Crystal	Symmetry	Case	Method	Energy cost of swapping two nearby atoms [eV]
CaGe3S4	Cmcm	Ge_Ca–Ca_Ge double antisite, charge: 0	ML-r²SCAN+rVV10	0.9
Li4Ag4Sn	I4/mmm	Li and Sn on each other's sites, charge: 0	ML-DFT-r2SCAN	0.6
Ta4AlC3	P6_3/mmc	Al_Ta–Ta_Al double antisite, charge: 0	ML-DFT-r2SCAN	2.5
MgB2O4	Fdd2	O_Mg–Mg_O double antisite, charge: 0	ML-DFT-r2SCAN	7.9
NiGaV3Se8	R3m	single V ↔ Ni site swap, charge: 0	ML-DFT-r2SCAN	0.6
NbSi	I41/amd	Nb and Si on each other's sites, charge: 0	ML-DFT-r2SCAN	4.7
KSc2F7	Cmmm	K_Sc–Sc_K double antisite, charge: 0	ML-DFT-r2SCAN	2.8
La3NTeSe	P2_1/m	La_Te–Te_La double antisite, charge: 0	ML-DFT-r2SCAN	5.5
MgBeGe2As4	I-4	Be and Mg on each other's sites, charge: 0	ML-DFT-r2SCAN	-0.1
Y2O2(SO4)	C2/c	S and Y on each other's sites, charge: 0	ML-DFT-r2SCAN	5.5
RbNaTe5	Cm	Na and Rb on each other's sites, charge: 0	ML-r²SCAN+rVV10	0.0
AlCeN2	I41/amd	Al and Ce on each other's sites, charge: 0	ML-DFT-r2SCAN	3.1
Ag4AuAl	Cmmm	Au_Al–Al_Au double antisite, charge: 0	ML-DFT-r2SCAN	0.2
CaSeO4	P3121	Ca and Se on each other's sites, charge: 0	ML-r²SCAN+U	5.6
Ge3GaN	Cmcm	Ga_Ge–Ge_Ga double antisite, charge: 0	ML-DFT-r2SCAN	0.4
InScN2	I-42d	Sc_In–In_Sc double antisite, charge: 0	ML-DFT-r2SCAN	0.5
Ge3SiSe8	P3221	Ge and Si on each other's sites, charge: 0	ML-DFT-r2SCAN	0.1
Ba3Ga3NbHf2O14	P321	Ga_Hf–Hf_Ga double antisite, charge: 0	ML-DFT-r2SCAN	1.1
K2BeSnTe4	I-42m	Sn_K–K_Sn double antisite, charge: 0	ML-DFT-r2SCAN	2.1
Ge8Zn3	P-1	Zn_Ge–Ge_Zn double antisite, charge: 0	ML-DFT-r2SCAN	0.6
Ag2ZnIn2Te5	Cm	Ag_Zn–Zn_Ag double antisite, charge: 0	ML-DFT-r2SCAN	0.0
ZrTiNb4	P2/m	Nb_Ti–Ti_Nb double antisite, charge: 0	ML-DFT-r2SCAN	-0.1
Sc4MgRu5	P4/mmm	Sc_Ru–Ru_Sc double antisite, charge: 0	ML-DFT-r2SCAN	1.3
BaNiCu	P2_1/m	Ni_Ba–Ba_Ni double antisite, charge: 0	ML-DFT-r2SCAN	3.6